crystal	symmetry	system	theory	surface formation energy [J m-2]
monoclinic Al3BiTe7S2 (010)	#8	-	ML-r2SCAN+rVV10	0.46
triclinic ordered Ta0.5Nb0.5Te2 (10-1)	#1	-	ML-RPBE	0.03
Ga3Al	R-3m	(10-14) surface	ML-r2SCAN+rVV10	0.71
Ba2ZnNpO6	Fm-3m	(210) surface	ML-r2SCAN	0.99
hexagonal SrMn3As3 (10-11)	#176	-	ML-r2SCAN	0.71
orthorhombic KNa2HfBiO (130)	#63	-	ML-r2SCAN+rVV10	0.37
Ba4MgUNbPd	P2/m	(110) surface	ML-r2SCAN	0.41
cubic TaVTc2 (211)	#225	-	ML-r2SCAN	3.41